Learned estimates of DFT results for materials that may not exist

Sr0.5Pb0.5Sn0.75Ti0.25O3/BaZr0.5Ti0.5O3 (substrate: Sr0.5Pb0.5SnO3(001)) by an ML model of a dielectric-dependent hybrid + spin-orbit coupling (remark: this method failed a lab check) => valence band lineup (Sr0.5Pb0.5Sn0.75Ti0.25O3 measured from BaZr0.5Ti0.5O3) 0.67 eV
ZnCdTe (Zn content 6.25%)/CdSeTe (Te content 87.5%) (substrate: CdTe(001)) by ML-HSE06 + spin-orbit coupling (remark: this method failed a lab check) => valence band lineup (Zn0.0625Cd0.9375Te measured from CdSe0.125Te0.875) 0.03 eV
CoPt–a-HfO2 interface by ML-r2SCAN meta-GGA (remark: a learned potential made the glass; this method failed a lab check) => effective gate work function φ_m,eff 4.81 eV
SnWO2 (R-3m, no. 166) by ML-r2SCAN meta-GGA => estimated energy gap 0.00 eV
InGaSb (In content 62.5%)/In0.5625Al0.4375As0.5625Sb0.4375 (substrate: In0.25Al0.75As(001)) by ML-HSE06 + spin-orbit coupling (remark: this method failed a lab check) => conduction band lineup (In0.5625Al0.4375As0.5625Sb0.4375 measured from In0.625Ga0.375Sb) 0.22 eV
RbAcS2 (R-3m, no. 166), neutral V_Ac, Ac-rich conditions by ML-r²SCAN+rVV10 => defect formation energy 9.99 eV
Fr2CeAg2Se4 (C2/m, no. 12) by ML-HSE06 hybrid DFT => estimated energy gap 1.26 eV
SnSe2O5F2 (Cmme, no. 67) by ML-HSE06+D3 => estimated energy gap 4.95 eV
WTcSi (Pnma, no. 62), Tc_W–W_Tc double antisite, charge: 0 by ML-r2SCAN meta-GGA => E_f (close antisite pair) -0.01 eV
SrFeF5 (C2/c, no. 15), 300 K by ML-r2SCAN meta-GGA => κ_L (isotopically pure) 1.69 W/(m K)
Ba0.5Pb0.5ZrO3/NaTaO3 (substrate: KNbO3(001)) by an ML model of a dielectric-dependent hybrid + spin-orbit coupling (remark: this method failed a lab check) => conduction band lineup (NaTaO3 measured from Ba0.5Pb0.5ZrO3) -0.64 eV
TiP on Ge (110) by ML-r²SCAN with HSE06 band edges (remark: this method failed a lab check) => electron barrier height 0.50 eV